Neural-network predictions for known or invented materials (not calculations).

MnFeH₁₆C₂₈N₁₆ (No. 15) | ML-r2SCAN+rVV10 | gap slope with pressure -50 meV/GPa